Estimates, from a fitted model

ML-estimated band gap E_g [eV]
K2CdSiTe4 = 1.86
Ni0.06Mg0.94O = 5.59
Ba3S4 = 2.55
AsBa2BiSe5 = 1.20
Bi8K2O13 = 2.83
Ga0.93In0.07As0.28Sb0.72 = 0.64
ordered Mg0.25Cd0.75O = 2.77
BaLi2SnTe4 = 1.14
BGaHg2Se5 = 1.66
CsSnCl0.1Br2.9 = 1.86
Cs12MgMn2S9 = 2.73
Li2CdSn0.4Ge0.6S4 [Pmn21] = 3.01
Mo0.85W0.15S2 = 1.96
NaO8W2Yb = 4.22
Cu2O0.93N0.07 = 2.32
Ce8O15P2 = 2.68
AlO12 = 3.12
Gd0.9Sc0.1CuS2 = 2.01
BiOBr0.9Cl0.1 = 2.75
Ba2GaInSe5 [Cmc21] = 2.27
Al2As2Eu = 0.76
Li2Sc2Zn6SeS9 = 2.79
In1.94Cu0.06Se2.8 = 1.51
BaCd2N2 = 0.96
Ga2GeS6Zn = 3.16
Sr3Er2(NbS4)4 = 1.56
AgInTe0.08Se1.92 = 1.22
Al2Bi6GeS14 = 1.53
Sb8Se13Tl2 = 0.94
HgGa4As3.2In0.8S = 0.99
InSr2Te5Y = 1.42
Sc3InS6 = 1.96